Predictions of a model fitted to DFT:

We ran ML-DFT-PBEsol on Cr2Al2C3 (C2/m, monoclinic) and found that its shear modulus G is 101 GPa.